compound  symmetry  case  functional  remark  result
β-Al0.25In0.5Ga1.25O3/β-AlGaO3 on β-AlGaO3(−201)  -  -  an ML model of a dielectric-dependent hybrid + spin-orbit coupling  this method failed a lab check  VBO (β-Al0.25In0.5Ga1.25O3 − β-AlGaO3) 0.66 eV
TaAl3 on Si(001), with segregated B  -  -  ML-r²SCAN with HSE06 band edges  this method failed a lab check  Schottky barrier Φ_n 0.46 eV
Si31.1La8.8O30.1N30.1 glass  -  -  ML-r²SCAN+rVV10  a learned potential made the glass  ΔE_f -2.16 eV/atom
RbI(100) deposited on Ta2O5(100)  -  -  ML-r²SCAN+rVV10  this method failed a lab check  W_sep 0.38 J m⁻²
cubic Ca6HfO8  Fm-3m  at a temperature of 300 K  ML-r2SCAN  -  isotopically pure κ_ph 7.8 W/m·K
LaYO3(100) deposited on CuGaS2(101)  -  -  ML-r²SCAN+rVV10 with HSE06 band edges  -  VBO (LaYO3 − CuGaS2) -2.16 eV
monoclinic As3HgS6Tl  P2_1/c  -  ML-r2SCAN  -  optical permittivity ε_opt 7.15
KNbO3/LaLu0.25Sc0.75O3 heterojunction on KTaO3(001)  -  -  an ML model of a dielectric-dependent hybrid + spin-orbit coupling  this method failed a lab check  CBO (LaSc0.75Lu0.25O3 − KNbO3) 3.47 eV